Formula, Functional, Valence band offset ΔE_v (positive if lower in Mg3Sb2) [eV]
P63/mmc MoSe2(0001) on P-3m1 Mg3Sb2(0001), ML-r2SCAN+rVV10 with HSE06 band edges, -1.20